Estimated by a model fitted to DFT

ML-estimated r2SCAN+rVV10 run on P4/mmm Ca3BN3(110) on P-1 HfZrO4(001) [baddeleyite (001)] finished: work of separation = 1.42 J/m^2
ML-estimated r2SCAN+rVV10 run on tetragonal BaTiO₃(100)/tetragonal ZnGeAs₂(100) junction finished: work of separation = 1.03 J/m^2
ML-estimated r2SCAN+rVV10 run on I41/amd Zr9S2(001) on Cmmm CdUO4(010) (remark: this method failed a lab check: work of separation) finished: work of separation = 3.41 J/m^2
ML-estimated r2SCAN+rVV10 run on Zn(0001) on a B-ended aluminium diboride-type NbB₂(0001) substrate (remark: this method has passed no lab check, and failed one on pairs that react) finished: work of separation = 1.76 J/m^2
ML-estimated r2SCAN+rVV10 run on tetragonal Mo₂B(101)/cubic MnS(100) junction (remark: this method failed a lab check: work of separation) finished: work of separation = 2.24 J/m^2
ML-estimated r2SCAN+rVV10 run on monoclinic TaON(100)/stannite Cu₂CdGeTe₄(110) junction finished: work of separation = 0.55 J/m^2
ML-estimated r2SCAN+rVV10 run on Im-3m Na(111) on Fm-3m Ag(111) finished: work of separation = 1.1 J/m^2
ML-estimated r2SCAN+rVV10 run on tetragonal SrGa₄(101)/cubic Fe₃O₄(110) junction finished: work of separation = 1.45 J/m^2
ML-estimated r2SCAN+rVV10 run on cubic LiCl(100)/tetragonal PbTiO₃(100) junction finished: work of separation = 0.64 J/m^2
ML-estimated r2SCAN+rVV10 run on trigonal CdAs₂O₆(101̄0)/tetragonal BaHI(001) junction finished: work of separation = 0.54 J/m^2
ML-estimated r2SCAN+rVV10 run on Fm-3m TaN(100) on C2/m CuAl(11-2) finished: work of separation = 2 J/m^2
ML-estimated r2SCAN+rVV10 run on cubic TaC(100)/tetragonal HfSiS(001) junction finished: work of separation = 0.73 J/m^2
ML-estimated r2SCAN+rVV10 run on tetragonal NbPd₃(001)/tetragonal AgAuF₄(100) junction (remark: this method failed a lab check: work of separation) finished: work of separation = 4.04 J/m^2
ML-estimated r2SCAN+rVV10 run on orthorhombic Si₂CN₄(100)/monoclinic HgCdO₂(111̄) junction finished: work of separation = 1.29 J/m^2
ML-estimated r2SCAN+rVV10 run on tetragonal Ni₃P(100)/hexagonal Ti₅Si₃(101̄0) junction finished: work of separation = 4.67 J/m^2
ML-estimated r2SCAN+rVV10 run on monoclinic Ti₈Se₃(001)/L21 Co₂FeAl(110) junction finished: work of separation = 3.47 J/m^2
ML-estimated r2SCAN+rVV10 run on cubic CsF(100)/tetragonal Ga₂Te₅(121) junction finished: work of separation = 0.24 J/m^2
ML-estimated r2SCAN+rVV10 run on Pt₃Sn(111) on a TiSi₂(010) (C49 type) substrate (remark: this method has passed no lab check, and failed one on pairs that react) finished: work of separation = 3.43 J/m^2
ML-estimated r2SCAN+rVV10 run on V(110) on CoSi(110) (FeSi structure) (remark: this method has passed no lab check, and failed one on pairs that react) finished: work of separation = 4.43 J/m^2
ML-estimated r2SCAN+rVV10 run on cubic GaSb(100)/cubic Ag₃PO₄(100) junction finished: work of separation = 1.33 J/m^2
ML-estimated r2SCAN+rVV10 run on Ba(110) on a ZrO2-ended cubic perovskite-type BaZrO₃(001) substrate (remark: this method failed a lab check: a work of adhesion's change between two substrates) finished: work of separation = 1.25 J/m^2
ML-estimated r2SCAN+rVV10 run on orthorhombic ScSi(010)/orthorhombic PdGe(101) junction finished: work of separation = 2.35 J/m^2
ML-estimated r2SCAN+rVV10 run on cubic ZnS(110)/cubic LaN(100) junction finished: work of separation = 0.92 J/m^2
ML-estimated r2SCAN+rVV10 run on cubic BaNbO₃(111)/rhombohedral CdCl₂(0001) junction (remark: this method failed a lab check: work of separation) finished: work of separation = 1.05 J/m^2